# Learned estimates of DFT results for real and hypothetical materials

We ran ML-r2SCAN+rVV10 on amorphous Al₉₁O₉ (mass density 2.261 g cm⁻³) (remark: a learned potential made the glass) and found that its elastic modulus is 98 GPa.
When amorphous (Al₂O₃)₀.₃₀₅(Ga₂O₃)₀.₂₅₈(SiO₂)₀.₃₄₄(SrO)₀.₀₉₄ is calculated with ML-r2SCAN+rVV10 (remark: a learned potential made the glass), the elastic modulus is 100 GPa.